A machine-learned model estimated all of the following values to approximate the stated functional; they are not calculations or measurements. Some random noise has been added.

In ML-estimated r2SCAN meta-GGA, the segregation energy (best interface site versus semiconductor bulk, negative values favour pile-up) associated with substitutional beryllium placed at the Y-on-Ge(111) interface (remark: an idealized interface) is -1.0 eV.
According to ML-estimated r2SCAN meta-GGA, the energy of segregation (dopant at the optimal interface site minus dopant in the semiconductor) for an interstitial nitrogen atom at the SiGe(001) face beneath a layer of Sr (remark: an idealized interface) equals -2.9 eV.
[ML-estimated r2SCAN meta-GGA] The dopant segregation energy (positive if the dopant prefers the semiconductor interior to every interface site) for Sn (white tin) on Si(110) with an extra nitrogen atom between lattice sites at the interface (remark: an idealized interface) is -1.0 eV.
Density functional theory with ML-estimated r2SCAN meta-GGA puts the interfacial segregation energy (energy at the preferred interface site, taking the semiconductor interior as zero) for a single nitrogen interstitial at the plane of contact between TaNi3 and Si(001) (remark: an idealized interface) at -1.8 eV.
If you need the interface segregation energy for the Au_i defect at the interface of Ge(111) with an overlayer of Pt (remark: an idealized interface), ML-estimated r2SCAN meta-GGA gives -2.7 eV.
Modelling the Li_i defect located at the Si(001)/Yb boundary (remark: an idealized interface) with ML-estimated r2SCAN meta-GGA, one finds that the segregation energy is about -0.1 eV.
For interstitial sodium at the buried interface of Zr2Si-covered Si(111) (remark: an idealized interface), the dopant segregation energy at the ML-estimated r2SCAN meta-GGA level of theory is -0.9 eV.
For the segregation energy per atom (most stable interface position minus a position inside the semiconductor) of the V3Ge (relaxed from COD 1538974)/SiGe(001) interface with a single beryllium atom replacing Si (remark: an idealized interface), ML-estimated r2SCAN meta-GGA yields about -0.98 eV.
